{"formula": "tetragonal Na₁₆Hg₃Te₈", "sg": "I4/mmm", "xc": "ML-r2SCAN+rVV10", "shear modulus G [GPa]": 12.9}
{"formula": "cubic Mg₂Fe₆B", "sg": "Fm3̄m", "xc": "ML-r2SCAN", "shear modulus G [GPa]": 48.2}